Rough figures, taken from calculations and perturbed at random

When a defect pair of a Ga-on-As antisite defect and Cu incorporated on the Ga sublattice in gallium monoarsenide (GaAs) is calculated with approximate HSE06 (remark: Cu_Ga–Ga_As can rearrange into a lower defect), the Eb (positive means attraction) for n-type limit, EF = Ec is -0.14 eV. When a defect pair of a Hf-site vacancy and Nb incorporated on the Hf sublattice in baddeleyite-type hafnium(IV) oxide is calculated with approximate HSE06 (remark: Nb_Hf–v_Hf(-4) may not be converged; Nb_Hf–v_Hf(-5) may not be converged; Nb_Hf–v_Hf can rearrange into a lower defect; at or just beyond a band edge in HSE06), the (4−/5−) CTL above the VBM is 5.72 eV. When a defect pair of an O-site vacancy and Mg incorporated on the Hf sublattice in ordered Hf0.5Zr0.5O2 [No. 7] (ordered alloy structure) is calculated with approximate HSE06 (remark: the host may rearrange around Mg_Hf–v_O(+2); a lower state of Mg_Hf–v_O(+2) may be missing; the host may rearrange around Mg_Hf(+1); a lower state of Mg_Hf(+1) may be missing), the Eb (positive means attraction) for Fermi level at the host's own trapped hole's level is 0.76 eV. When Zn on Ga's site next to a vacancy of Ga in β-Ga2O3 [C2/m] is calculated with approximate HSE06 (remark: Zn_Ga–v_Ga can rearrange into a lower defect; v_Ga can rearrange into a lower defect), the Eb (positive means attraction) for neutral pair from neutral constituents is 0.87 eV. When a defect pair of the C interstitial and a Sb substitutional in elemental silicon (Si) is calculated with approximate HSE06, the acceptor ionization energy (0/−) is 0.94 eV. We ran approximate HSE06 on diffusion of the Li_Mg-V_Mg complex in magnesium monoxide (MgO) (q=-3) (remark: The guest and the vacancy have formal charges of one sign, so they may repel, and be kept together only by the definition) and found that its Em (3D) is 1.07 eV. We ran approximate HSE06 on a defect pair of a C self-interstitial and B incorporated on the Si sublattice in 4H-carborundum [No. 186] and found that its (+/0) CTL above the VBM is 1.55 eV. We ran approximate HSE06 on a defect pair of a N self-interstitial and O incorporated on the N sublattice in aluminium nitride (AlN) (remark: O_N–N_i(-2) has rearranged away from the named sites) and found that its Eb (positive means attraction) for n-type limit, EF = Ec is 3.33 eV. When a vacancy of O next to a vacancy of Ti in anatase TiO2 [I41/amd] is calculated with approximate HSE06 (remark: the host may rearrange around v_O–v_Ti(+2); a lower state of v_O–v_Ti(+2) may be missing; the host may rearrange around v_O–v_Ti(+1)), the (2+/+) CTL above the VBM is 1.01 eV. When a defect pair of a N-site vacancy and C incorporated on the Ga sublattice in gallium mononitride (GaN) is calculated with approximate HSE06 (remark: C_Ga–v_N can rearrange into a lower defect), the (2+/+) CTL above the VBM is 2.03 eV. We ran approximate HSE06 on a defect pair of a Si-site vacancy and a Ge-site vacancy in zinc-blende Si0.5Ge0.5 (ordered alloy structure) (remark: v_Ge–v_Si can rearrange into a lower defect) and found that its (2−/3−) CTL above the VBM is 1.11 eV. When a defect pair of the H interstitial and C incorporated on the O sublattice in alpha-quartz silicon(IV) oxide [No. 154] is calculated with approximate HSE06, the acceptor ionization energy (0/−) is 5.1 eV. When Be on B's site next to a vacancy of B in h-BN [P63/mmc] is calculated with approximate HSE06 (remark: Be_B–v_B can rearrange into a lower defect; v_B can rearrange into a lower defect), the Eb (positive means attraction) for (Be_B-V_B)^- from Be_B^- + V_B^0 is 0.86 eV. We ran approximate HSE06 on a defect pair of the H interstitial and P incorporated on the Si sublattice in beta-trisilicon tetranitride and found that its Eb (positive means attraction) for (P_Si-H_i)^2+ from P_Si^+ + H_i^+ is -0.62 eV. When a defect pair of a W-site vacancy and N incorporated on the Se sublattice in 2H-tungsten(IV) selenide [No. 194] is calculated with approximate HSE06, the Eb (positive means attraction) for (N_Se-V_W)^3- from N_Se^- + V_W^2- is -0.71 eV. When a defect pair of an O-site vacancy and La incorporated on the Zr sublattice in monoclinic zirconium(IV) oxide [No. 14] is calculated with approximate HSE06, the Eb (positive means attraction) for (La_Zr-V_O)^2+ from La_Zr^0 + V_O^2+ is 0.8 eV. When a defect pair of Si incorporated on the Al sublattice and Ca incorporated on the La sublattice in rhombohedral lanthanum aluminium oxide [No. 167] is calculated with approximate HSE06, the Eb (positive means attraction) for (Ca_La-Si_Al)^0 from Ca_La^- + Si_Al^+ is 0.21 eV. When a defect pair of a Zn-site vacancy and Si incorporated on the Ga sublattice in indium gallium zinc oxide (InGaZnO4) [No. 10] (ordered alloy structure) is calculated with approximate HSE06, the Eb (positive means attraction) for EF = Ev + Eg/2 is 1.02 eV. We ran approximate HSE06 on Si vacancy in Si2N2O [Cmc21] (remark: the host may rearrange around v_Si(-2); v_Si(-3) may not be converged; v_Si can rearrange into a lower defect) and found that its (2−/3−) CTL above the VBM is 4.33 eV. We ran approximate HSE06 on Si on Al's site in alpha-Al2O3 [R-3c] (remark: some electrons of Si_Al(-2) may be the host's own; some electrons of Si_Al(-3) may be the host's own) and found that its (2−/3−) CTL below the CBM is 0.09 eV. When diffusion of interstitial Au in yttrium sesquioxide (Y2O3) [No. 206] (bixbyite, q=+1) is calculated with approximate HSE06, the Em (3D) is 1.19 eV. We ran approximate HSE06 on O on C's site next to O on C's site in C [Fd-3m] and found that its Eb (positive means attraction) for (O_C-O_C)^2- from O_C^- + O_C^- is 3.87 eV.